Surrogate-model predictions

When Cmce Ga(001) on Fm-3m NiSi2(110) is calculated with ML-estimated r2SCAN+rVV10, the work of separation is 1.52 J/m^2.
When SnO(001) with an YGe(111) overlayer is calculated with ML-estimated r2SCAN+rVV10 (remark: this method failed a lab check: work of separation), the work of separation is 0.61 J/m^2.
We ran ML-estimated r2SCAN+rVV10 on NiO(100) with a ZrGe(001) overlayer (remark: this method failed a lab check: work of separation) and found that its work of separation is 1.24 J/m^2.
When GaP(110) with a MgTe(11-20) overlayer is calculated with ML-estimated r2SCAN+rVV10, the work of separation is 0.45 J/m^2.